Machine-learning estimates, not calculations

C in interstitial configuration in the -1 charge state in ZnTe (F-43m) (zinc-blende) was studied in ML-predicted r2SCAN, where its migration enthalpy equals 0.6 eV. Within ML-estimated HSE, Mn on Si's site next to interstitial vanadium (V, which isn't a vacancy) in ZrSiO4 (I41/amd) is found to have a binding energy (positive if they attract) (Fermi level at the valence band's top) of -1.84 eV. Within ML-predicted HSE06, N on O's site next to interstitial K in cubic Y2O3 (Ia-3) is found to have a Fermi-level-dependent binding energy at the conduction band's bottom of 0.12 eV. Within ML-estimated HSE06, the first-neighbour pair formed by the Si_Mo substitutional defect and substitutional P on the S site in 2H-MoS2 (P63/mmc) (remark: shallow levels aren't counted) is found to have a transition level for 0/-1 relative to the VBM of 0.2 eV. Within estimated HSE06, P on In's site next to Re on Zn's site in InGaZnO4 (P2/m) (an ordered alloy) is found to have an energy released by the reaction P_In(+2) + Re_Zn(+2) → P_In–Re_Zn(+4) of -0.78 eV. Within ML-estimated HSE06, Al on Hf's site next to As on Hf's site in Hf0.5Zr0.5O2 in hafnia's polar orthorhombic form, with Hf and Zr in alternate (001) planes (remark: shallow levels aren't counted) is found to have a transition level above valence band (+1/0) of 0.92 eV. Within ML-estimated DFT-HSE06, interstitial vanadium diffusion in SiO2 (P3_221) (α-quartz, neutral) is found to have a migration barrier of 0.79 eV. A single Hf vacancy adjacent to Be on the Hf sublattice in hafnon (HfSiO4) was studied in estimated HSE06, where its binding energy of the complex formed via Be_Hf(-1) + v_Hf(0) → Be_Hf–v_Hf(-1) equals 1.47 eV. Within ML-estimated HSE06, N at an O site paired with Na in place of one Si atom in Si2N2O (Cmc21) is found to have a binding energy (attraction positive) for N_O(-1) + Na_Si(-1) → N_O–Na_Si(-2) of 0.94 eV. Within surrogate HSE06, the P_N-Sc_Si complex in β-Si3N4 (remark: shallow levels aren't counted) is found to have a -1/-3 level, VBM-referenced of 5.64 eV. Within ML-predicted r2SCAN, In_int, q = +1 in CaF2 (Fm-3m) (fluorite-type) is found to have a diffusion barrier of 1.19 eV. Within estimated HSE06, a nearest-neighbor pair of a Mn atom at an interstitial site and a Fe_i interstitial in zinc-blende GaP (F-43m) (remark: shallow levels aren't counted) is found to have a transition level above valence band (+2/+1) of 0.69 eV. Within ML-predicted HSE06, In on the O site paired with a Mn interstitial in bixbyite In2O3 (remark: shallow levels aren't counted) is found to have a ε(+8/+7) referenced to the valence band edge of 0.62 eV. Within ML-estimated HSE06, a lithium atom at an interstitial site beside sulfur on the nitrogen site in bulk hexagonal BN (remark: shallow levels aren't counted) is found to have a +1/0 level relative to the VBM of 3.43 eV. Within ML-r2SCAN, B on interstitial sites in Ir (fcc) is found to have an energy barrier for diffusion (excluding formation) of 1.68 eV. Boron at an aluminum site next to a gallium atom occupying an aluminum site in α-Al2O3 was studied in ML-HSE06, where its binding energy associated with B_Al(+2) + Ga_Al(0) → B_Al–Ga_Al(+2) equals 0.12 eV. F at an interstitial site next to Co at an interstitial site in m-HfO2 was studied in surrogate HSE06 (remark: shallow levels aren't counted), where its +1/0 level, VBM-referenced equals 3.04 eV. The first-neighbour pair formed by Cu occupying one Ga site and a single Ti atom replacing Ga in zinc-blende GaAs (F-43m) was studied in estimated HSE06, where its pair binding energy (Cu_Ga(-1) + Ti_Ga(+1) → Cu_Ga–Ti_Ga(0)) equals 0.38 eV. Within estimated HSE06, the In_La-P_La pair in hexagonal La2O3 is found to have a binding energy for In_La(0) + P_La(-2) → In_La–P_La(-2) of 0.36 eV. Within ML-estimated HSE06, a single Fe interstitial with the C_Si substitutional defect as its nearest neighbour in 4H-SiC is found to have a binding energy of the neutral pair of 0.91 eV. Sc on Si's site next to interstitial Cl in c-Si was studied in ML-estimated HSE06, where its neutral-state association energy equals 1.97 eV. Within ML-HSE06, substitutional Ca on the Ge sublattice next to a vacancy on the O site in rutile GeO2 is found to have a pair binding energy (Ca_Ge(-1) + v_O(+2) → Ca_Ge–v_O(+1)) of 1.92 eV. Within ML-predicted r2SCAN, Br on the N site paired with a N vacancy in rock-salt TiN is found to have a migration barrier of 3.49 eV. One N atom in place of a host Ga atom as a nearest neighbour of O at a site normally held by N in wurtzite GaN was studied in estimated HSE06, where its binding energy for N_Ga(-1) + O_N(+1) → N_Ga–O_N(0) equals 1.94 eV. A nearest-neighbor pair of Nb at a Cu site and a Ga atom occupying a Cu site in cuprite Cu2O was studied in ML-predicted HSE06 (remark: shallow levels aren't counted), where its transition level for +1/0 relative to the VBM equals 1.62 eV. Within surrogate HSE06, a Bi_Si substitution next to a Si vacancy in SiGe, ordered as zinc blende (the real alloy is random) is found to have a binding energy (Fermi level at mid-gap) of 0.74 eV. One F atom in place of a host O atom and P occupying one O site side by side in litharge-type SnO was studied in ML-HSE06, where its binding energy (positive if they attract) (F_O(+1) + P_O(-1) → F_O–P_O(0)) equals 0.36 eV. Within surrogate HSE06, a nearest-neighbor pair of interstitial Ni and interstitial Fe in diamond (C) is found to have a pair binding energy (Fe_i(+1) + Ni_i(0) → Fe_i–Ni_i(+1)) of 1.15 eV. One Te atom in place of a host O atom and one Mo atom in place of a host Ce atom side by side in ceria (CeO2) (Fm-3m) was studied in ML-predicted HSE06 (remark: shallow levels aren't counted), where its transition level above valence band (+8/+6) equals 0.53 eV. Within surrogate HSE06, an interstitial H atom and an extra N atom between lattice sites side by side in monoclinic ZrO2 is found to have a binding energy at E_F = the conduction band's bottom of -0.13 eV. Au migration by the interstitial mechanism in YOF (R-3m) (rhombohedral, charge +1) was studied in ML-estimated r2SCAN, where its activation energy for migration equals 1.32 eV. Within estimated r2SCAN, Si_int [+2] in zinc-blende AlAs is found to have a rate-limiting migration barrier of 1.23 eV.